Predictions of a model fitted to DFT for real and hypothetical materials.

Crystal; Symmetry; System; Theory; Remark; Result
TbSiTe3; P-31m, trigonal; oxygen incorporated on the tellurium sublattice (O_Te), in the growth limit that most favours this defect; ML-r²SCAN+rVV10 with HSE06 band edges; further charges may be stable; formation energy with Fermi level in mid gap 1.97 eV
Ba3Sr3Sb2N2; P63/mmc, hexagonal; sulfur incorporated on the nitrogen sublattice (S_N), in the growth limit that most favours this defect; ML-r²SCAN+rVV10 with HSE06 band edges; further charges may be stable; formation energy with Fermi level in mid gap 0.78 eV
Ni2SO3; P21/c, monoclinic; cadmium incorporated on the nickel sublattice (Cd_Ni), in the growth limit that most favours this defect; ML-r²SCAN with HSE06 band edges; further charges may be stable; formation energy with Fermi level in mid gap 1.03 eV
AgBi4F13; I-4, tetragonal; zirconium incorporated on the bismuth sublattice (Zr_Bi), in the growth limit that most favours this defect; ML-r²SCAN with HSE06 band edges; further charges may be stable; formation energy with Fermi level in mid gap 1.44 eV
Ag2MgSnS4; I-4, tetragonal; bromine incorporated on the sulfur sublattice (Br_S), in the growth limit that most favours this defect; ML-r²SCAN with HSE06 band edges; further charges may be stable; formation energy with Fermi level in mid gap 0.86 eV
CuCd4Zn12Be2AlTe20; P1; In on Zn's site; an ML model of the study of a defect (r²SCAN, against HSE06's band edges); further charges may be stable; defect's formation energy in mid-gap, under the growth that favours it 0.56 eV
Sr3Ga2S6; I4/mmm, tetragonal; fluorine incorporated on the sulfur sublattice (F_S), in the growth limit that most favours this defect; ML-r²SCAN with HSE06 band edges; further charges may be stable; formation energy with Fermi level in mid gap 0.22 eV
Y2O3; Ia-3, cubic; selenium incorporated on the yttrium sublattice (Se_Y), in the growth limit that most favours this defect; ML-r²SCAN with HSE06 band edges; further charges may be stable; formation energy with Fermi level in mid gap 2.71 eV
V2O5; C2/m; Ga on V's site; an ML model of the study of a defect (r²SCAN+rVV10, against HSE06's band edges); further charges may be stable; defect's formation energy in mid-gap, under the growth that favours it 3.13 eV
CuCdAlTe3; Cm, monoclinic; cobalt incorporated on the copper sublattice (Co_Cu), in the growth limit that most favours this defect; ML-r²SCAN+rVV10 with HSE06 band edges; further charges may be stable; formation energy with Fermi level in mid gap 0.78 eV
Cr2SiSe5; P21/m; I on Se's site, in the growth that favours it most; ML-r²SCAN+rVV10 with HSE06 band edges; further charges may be stable; formation energy with Fermi level in mid gap 1.50 eV
BN; F-43m, cubic; silicon incorporated on the boron sublattice (Si_B); an ML model of the study of a defect (r²SCAN, against HSE06's band edges); further charges may be stable; defect's formation energy in mid-gap, under the growth that favours it 2.85 eV